None of the values below was calculated or measured; each is a machine-learned estimate of what the named method would yield. Some random noise has been added.

Our ML-estimated DFT-HSE06 estimate of the binding energy (positive if they attract) (between neutral defects) for the Mo_Ga–Ag_i pair in wurtzite GaN is about 0.7 eV.
Evaluating the binding energy (positive if they attract) (between neutral defects) for Mo at the Hf position paired with Ca at the Hf position in monoclinic hafnium(IV) oxide (P2_1/c, No. 14) with ML-estimated DFT-HSE06 gives 2.1 eV.
For the binding energy Eb (positive means attraction) for neutral defects for F on the O site next to Ru on the Al site in alpha-Al2O3, the ML-estimated DFT-HSE06 value is about 2.2 eV.
ML-estimated DFT-HSE06 puts the association energy for neutral pair from neutral constituents (energy cost of separating the pair) for a Va_La-Sn_Al pair in rhombohedral perovskite LaAlO3 at 4.10 eV.
For a system consisting of the phosphorus–tantalum complex (PGa–TaGa) in CuAu-I ordered InGaAs₂ (long-range-ordered alloy), the ML-estimated DFT-HSE06 pairing energy (neutral pair from neutral constituents, energy cost of separating the pair) is 1.0 eV.
The table lists the ML-estimated DFT-HSE06 binding energy (energy released when two neutral defects form a neutral pair) for an added C atom on top of the layer in the first coordination shell of an extra O atom on the monolayer in ML MoSe2 as 3.25 eV.
For a Ba–Sn defect pair (Ba_Ti–Sn_Ti) in rutile TiO2 (P42/mnm, #136), the binding energy (positive if they attract) (between neutral defects) expected from ML-estimated DFT-HSE06 is 0.1 eV.
Entry for C_Sr-C_Ti in tetragonal SrTiO3 (I4/mcm): ML-estimated DFT-HSE06 binding energy (positive if they attract) (between neutral defects) = 1.3 eV.
For Au_{i}-Fe_{i} in wurtzite aluminium nitride, ML-estimated DFT-HSE06 gives the binding energy (positive if they attract) (between neutral defects) as 2.55 eV.
With the ML-estimated DFT-HSE06 functional, the pairing energy (positive means attraction) for neutral defects for Sb on N's site next to interstitial Cl in BN (F-43m) works out to 1.82 eV.
The pairing energy (neutral defects, > 0 is attractive) obtained with ML-estimated DFT-HSE06 for interstitial Cr next to interstitial Hf in rutile TiO2 (P42/mnm) is -0.4 eV.
The table lists the ML-estimated DFT-HSE06 binding energy Eb for neutral pair from neutral constituents (positive = bound) for Re on N's site next to interstitial O in Si2N2O (Cmc21) as 2.9 eV.
We report the ML-estimated DFT-HSE06 complex binding energy (neutral defects, energy released on pairing) for the N_i–O_i complex in zinc-blende InP (No. 216) as 2.0 eV.
Question: For the manganese-silver pair (Mnᵢ–Agᵢ) in CaF₂ (Fm-3m), what is the E_bind for neutral pair from neutral constituents (positive = bound) in ML-estimated DFT-HSE06? Answer: 0.0 eV.
